orthorhombic Zr2Co2Ga3Al7 (No. 28) by ML-r2SCAN meta-GGA -> average imaginary part of the interband relative permittivity (800–2500 nm) 31.1